Estimates for ideal, clean interfaces

When trigonal BaMg2Sb2 (0001) on a monoclinic Te2O5 (100) substrate is calculated with surrogate r2SCAN+rVV10, the work of separation W_sep is 2.46 J m⁻².